Estimated by a model fitted to DFT

ML-predicted r2SCAN+rVV10 run on BaAg5(10-10) [P6/mmm] on a NbB2(10-11) [P6/mmm] substrate finished: work of separation W_sep = 1.71 J m⁻²